Neither calculated nor measured, every value below is a machine-learned model's estimate of what the named method would find. Some random noise has been added.

What does ML-predicted HSE06 give for the pairing energy (positive means attraction) for neutral pair from neutral constituents of the Ag_i–Te_As center in zincblende boron arsenide? 0.56 eV.
Turning to the Sc$_{\mathrm{Mo}}$–Si$_{\mathrm{S}}$ center in 2H-molybdenum disulphide (#194), the ML-predicted HSE06 complex binding energy (energy cost of separating the pair) for neutral pair from neutral constituents amounts to about 0.55 eV.
Modelling As on O's site next to Sb on O's site in β-Ga2O3 (C2/m) with ML-predicted HSE06, one finds that the E_b (neutral pair from neutral constituents, positive if bound) is -0.6 eV.
The entry for a defect pair of a Pd interstitial and an O substitutional on S (Pd_i–O_S) in 2H-MoS2 (P6_3/mmc, #194) records the ML-predicted HSE06 pair binding energy (neutral pair from neutral constituents, positive if bound) as about 0.3 eV.
The ML-predicted HSE06 prediction for the binding energy (positive if they attract) (between neutral defects) of a bismuth substitutional on selenium neighboring a platinum interstitial in ZnSe is 2.2 eV.
Turning to a Bi–S defect pair (Bi_Si–S_i) in zirconium silicate (I4_1/amd), the ML-predicted HSE06 binding energy (neutral pair from neutral constituents, energy cost of separating the pair) amounts to 4.4 eV.
The pairing energy (neutral pair from neutral constituents, energy cost of separating the pair) that ML-predicted HSE06 assigns to H in an interstitial position adjacent to Ni in an interstitial position in cubic CaF2 is 1.5 eV.
Next is the ($\mathrm{Zr_{i}}$–$\mathrm{C_{Ga}}$) defect complex in 3C-GaP, where ML-predicted HSE06 puts the complex binding energy for neutral pair from neutral constituents (> 0 is attractive) at 2.81 eV.
Next is Zn-site Sr next to S at an interstitial site in zinc-blende ZnSe, where ML-predicted HSE06 puts the association energy for neutral pair from neutral constituents (isolated defects minus complex) at 1.3 eV.
Property: binding energy Eb for neutral defects (positive means attraction); system: Te incorporated on the O sublattice complexed with an Al interstitial defect in antiferrodistortive strontium titanate; ML-predicted HSE06 value: 0.78 eV.
The short answer is that the ML-predicted HSE06 binding energy of the complex (neutral defects, positive = bound) for a N interstitial defect complexed with the Zn self-interstitial (N(i)–Zn(i)) in cubic zinc telluride is 3.16 eV.
